formula  space group  system  method  result
Mg3SnP2Se2  R-3m, #166  at a temperature of 300 K  ML-r2SCAN+rVV10  κ_L (isotopically pure) 3 W m⁻¹ K⁻¹
C7H6N2O2S  Pna2_1, #33  -  ML-r2SCAN+rVV10  m_e* 6 m_0